Machine-learning estimates, not calculations

* TiW(110) (Fd-3m) [bcc (110)]/TiSi(210) (Pnma) interface: ML-estimated r2SCAN+rVV10 ideal work of separation (W_sep) 3.8 J/m^2
* Ti5Se4(110) (I4/m)/SrMg2N2(10-11) (P-3m1) interface: ML-estimated r2SCAN+rVV10 (remark: this method failed a lab check: work of separation) ideal work of separation (W_sep) 1.3 J/m^2
* V2MoO8(010) (Cmm2)/TaBO4(110) (I41/amd) interface: ML-estimated r2SCAN+rVV10 ideal work of separation (W_sep) 1.1 J/m^2
* Fm-3m DyH2(110) on I23 Bi12SiO20(110): ML-estimated r2SCAN+rVV10 (remark: this method failed a lab check: work of separation) ideal work of separation (W_sep) 1.8 J/m^2
* Mo(110) (Im-3m)/LiO(11-20) (P63/mmc) interface: ML-estimated r2SCAN+rVV10 (remark: this method failed a lab check: work of separation) ideal work of separation (W_sep) 5.2 J/m^2
* Pnma Mg2SiO4(101) on P-4m2 AlGaAs2(001) [zincblende (100)]: ML-estimated r2SCAN+rVV10 ideal work of separation (W_sep) 1.5 J/m^2
* P63/mmc Ti2InN(0001) on P42/mnm MnO2(101): ML-estimated r2SCAN+rVV10 (remark: this method failed a lab check: work of separation) ideal work of separation (W_sep) 6.6 J/m^2
* MgAs4(101) (P41212)/WO3(001) (P4/nmm) interface: ML-estimated r2SCAN+rVV10 ideal work of separation (W_sep) 0.8 J/m^2